These notes report only estimates from a machine-learned model of what the named methods would give, not calculations or measurements. Some random noise has been added.

As for an overlayer of Ni(111) on RuO2(110) (rutile structure) with O at 8.9 atoms per nm² at the buried interface (remark: this method has passed no lab check, and failed one on pairs that react), the relaxed film-substrate work of separation with ML-estimated r2SCAN+rVV10 comes out at 1.47 J/m2.
Using ML-estimated r2SCAN, we find that the impurity-modified work of separation for the Nb(110)/ζ-Fe2N-type V2C(111) interface with an amount of H equivalent to 1/2 ML (remark: not checked against measurements) is about 3.1 J/m2.
We report the ML-estimated r2SCAN+rVV10 interfacial work of separation (both surfaces relaxed, impurity retained by the one that binds it more strongly) for the Li(110)/ζ-Fe2N-type Mo2C(111) junction incorporating 6.1 atoms of H per square nanometre (remark: this method has passed no lab check, and failed one on pairs that react) as 2.6 J/m².
Checked the ML-estimated r2SCAN work of separation after relaxation for rutile-type MgF2(100) coated with Ag(001), with 1/3 ML of F at the boundary (remark: not checked against measurements) and got about 0.7 J/m².
When an interface holding Ti at a coverage of 3/4 ML between Au(111) and MoN-ended δ-MoN-type MoN(11-20) (remark: not checked against measurements) is treated with ML-estimated r2SCAN, the relaxed work of separation is about 3.76 J/m2.
In this work, the relaxed work of adhesion for α-MoB-type MoB(112) coated with Pd(111), with B at an areal density of 5.2 nm^-2 at the boundary (remark: this method has passed no lab check, and failed one on pairs that react) at the ML-estimated r2SCAN+rVV10 level is 3.35 J/m2.
The ML-estimated r2SCAN prediction for the interfacial work of separation of the Pt(001)/monoclinic tungsten trioxide-type WO3(010) interface with B at 3.6 atoms per nm² (remark: not checked against measurements) is 0.7 J/m².
